About these data: all values are estimated by a machine-learned model of the named method and are neither calculated nor measured. Some random noise has been added.

The predicted binding energy Eb (energy cost of separating the pair) for neutral defects for a vacancy on the gallium sublattice complexed with a tungsten atom occupying a gallium lattice site in cubic GaAs, using ML-predicted DFT-HSE06, is 0.29 eV.
The ML-predicted DFT-HSE06 value of the pair binding energy (neutral pair from neutral constituents, positive if bound) for P on Si's site next to interstitial Cr in 3C-SiC (F-43m) is 1.0 eV.
Checked the ML-predicted DFT-HSE06 binding energy (positive if they attract) (between neutral defects) for the (P_Te–Vac_Zn) defect complex in ZnTe and got 0.0 eV.
The ML-predicted DFT-HSE06 data give the E_bind (energy released on pairing) for neutral pair from neutral constituents for a vacancy of Te next to interstitial B in zinc-blende CdTe (F-43m) as 2.31 eV.
The value we adopt for the ML-predicted DFT-HSE06 pair dissociation energy (energy needed to split the neutral pair into isolated neutral defects) of the first-neighbour pair formed by bismuth occupying one W site and palladium at a site normally held by W in monolayer WSe2 is 1.3 eV.
The ML-predicted DFT-HSE06 value of the complex binding energy (neutral pair from neutral constituents, positive = bound) for Se on P's site next to Te on P's site in zinc-blende GaP (F-43m) is 0.4 eV.
Our ML-predicted DFT-HSE06 estimate of the E_bind (neutral defects, > 0 is attractive) for a Cr–Ta defect pair (Cr_i–Ta_Si) in sinoite (disilicon dinitride oxide) is 1.7 eV.
The pair binding energy (neutral defects, positive if bound) for Ge on Al's site next to interstitial Ti in wurtzite AlN (P63mc), according to ML-predicted DFT-HSE06, is 0.58 eV.
Here the complex binding energy (energy cost of separating the pair) for neutral pair from neutral constituents for a complex of the copper interstitial and the copper interstitial in alpha-quartz SiO2 is given by ML-predicted DFT-HSE06 as about 0.43 eV.
The E_bind (positive if bound) for neutral defects obtained with ML-predicted DFT-HSE06 for a Na–P defect pair (Na_B–P_B) in h-BN is about 4.8 eV.
